Estimated by a model fitted to DFT

We ran estimated r2SCAN+rVV10 on P63/mmc Os(0001) on Pbcn W2C(101) and found that its ideal work of separation is 4.92 J/m2.
When Rb2HgO2 (001) [I4/mmm] covered by copper (100) [Fm-3m] is calculated with estimated r2SCAN+rVV10 (remark: this method failed a lab check: work of separation), the ideal work of separation is 0.34 J/m2.